# Estimates from a network trained on simulations for real and hypothetical materials (not first-principles results)

With ML-r2SCAN, we obtain for LaCoRhSi2 (space group I-4m2) a formation energy of -0.88 eV/atom.
Calculations on MgZnGe<sub>2</sub>As<sub>4</sub> (space group I-42m, #121) with ML-HSE06 yield a formation energy of -0.24 eV/atom.
With ML-r2SCAN, we obtain for SmNi9In2 (space group P4/mbm, no. 127) a formation energy of -0.19 eV/atom.
Calculations on NaLi<sub>4</sub>NbO<sub>5</sub> (space group P-1, #2) with ML-r2SCAN yield a formation energy of -2.42 eV/atom.